A fitted model's guesses for real and hypothetical materials (not first-principles results):

ML-r2SCAN predicts that Si(111) with a ScNiSi overlayer, with Zn segregated at the interface has an interfacial energy of 0.65 J/m2.
ML-r2SCAN gives Ga2AsP(001) with a PdGa5 overlayer an interfacial energy of 0.61 J/m2.
ML-r2SCAN gives GaN(0001) with a Nb3Au overlayer an interfacial energy of 0.78 J/m2.
ML-r2SCAN gives BAs(110) with a ScGe overlayer an interfacial energy of 0.08 J/m2.
ML-r2SCAN gives Si(100) with a Hf5Si3 overlayer, with Hf segregated at the interface an interfacial energy of 0.71 J/m2.
ML-r2SCAN predicts that ZnO(10-10) with a NiSb overlayer has an interfacial energy of 1.22 J/m2.
ML-r2SCAN gives BeTe(001) with a PtAl2 overlayer an interfacial energy of 1.01 J/m2.
ML-r2SCAN gives ZrB12 on AlP(110) an interfacial energy of 1.63 J/m2.
ML-r2SCAN predicts that GaN(0001) with an Au3Cu overlayer has an interfacial energy of 1.23 J/m2.
ML-r2SCAN gives AlGaSb2(110) with a NiB overlayer an interfacial energy of 0.60 J/m2.
ML-r2SCAN gives ZnSe(110) with a LaCo5 overlayer an interfacial energy of -0.45 J/m2.
ML-r2SCAN gives Hf5Ge3 on diamond(111) an interfacial energy of 3.05 J/m2.
ML-r2SCAN predicts that ZrAl3 on 3C-SiC(110) has an interfacial energy of 2.39 J/m2.
ML-r2SCAN predicts that ZnTe(110) with a NiP overlayer has an interfacial energy of 1.20 J/m2.
ML-r2SCAN gives GaN(10-10) with a ZrGa2 overlayer an interfacial energy of 1.10 J/m2.
ML-r2SCAN gives β-Ga2O3(100) with a TiNi overlayer an interfacial energy of -3.18 J/m2.
ML-r2SCAN predicts that AlGaN2(10-10) with an AgZn overlayer has an interfacial energy of 1.54 J/m2.
ML-r2SCAN predicts that Ga2AsSb(001) with a Nb3Sb overlayer has an interfacial energy of 0.78 J/m2.
ML-r2SCAN predicts that NbRh3 on InAlAs2(110) has an interfacial energy of 0.65 J/m2.
ML-r2SCAN predicts that AlSb(110) with a TaN overlayer has an interfacial energy of -0.62 J/m2.
ML-r2SCAN gives F-terminated diamond(100) with an AuIn2 overlayer an interfacial energy of -3.35 J/m2.
ML-r2SCAN gives GaN(000-1) with a Ti3Pt5 overlayer an interfacial energy of 1.50 J/m2.
ML-r2SCAN gives GaAs(110) with a Hf2Si overlayer an interfacial energy of 0.77 J/m2.
ML-r2SCAN predicts that Y2Au on diamond(110) has an interfacial energy of 3.34 J/m2.